Surrogate-model predictions for possibly hypothetical materials (not calculations).

monoclinic In2RuMoSe6 (space group No. 8) was studied in ML-DFT-PBEsol, where its compression modulus equals 36.3 GPa.
CsHg2AlSe4 (space group P3121) was studied in ML-DFT (r2SCAN), where its compression modulus equals 21.1 GPa.
Li3Be6Al3Si2S15 (space group Cc) was studied in ML-DFT (r2SCAN), where its compression modulus equals 63 GPa.
monoclinic CaPt3Si2 (space group No. 12) was studied in ML-DFT (r2SCAN), where its compression modulus equals 151 GPa.